Estimates, from a fitted model

For each compound: ML-estimated shear wave velocity [m/s]; ML-estimated bulk modulus [GPa]; ML-estimated thermal conductivity κ [W/m·K]; ML-estimated T_m [K]; ML-estimated mean atomic volume [Å³]
Cu5Si3 = 3010, 130, 58, 1065, 12.83
F₂ = 1382, 4.0, 2.33, 78.0, 15.15
PrZr₆N₉ (Cmcm) = 4255, 200, 3.80, 2375, 12.76
Mg2CdN2 = 3743, 110, 7.1, 1596, 12.43
Cu2.98Ag0.02SbSe4 = 1992, 62, 2.64, 890, 22.6
CsInSeI2 = 1167, 12, 0.368, 782, 41.5
MgH₂Se₂ (P-3m1) = 1879, 18, 3.52, 705, 19.08
Mg₃BeGa₈O₁₆ = 4141, 180, 8.1, 1924, 10.00
CaNi₁.₇₇Pt₀.₂As₂ = 2479, 90, 24.2, 1483, 16.67
Zr0.97Hf0.03 (P63/mmc) = 2335, 90, 19.5, 1943, 23.3
SrHoBr2I3 = 1330, 16, 0.55, 924, 39.0
Be₅Sb₄Sr (P-3m1) = 2538, 58, 5.9, 1439, 20.4
Ba0.92Ni4Sb6.94Sn5.06 = 2437, 90, 15.6, 1076, 23.2
Ru₅Ge = 3073, 270, 15.0, 1846, 13.81
TiZnSb₂N₂ = 2652, 77, 3.75, 1126, 16.92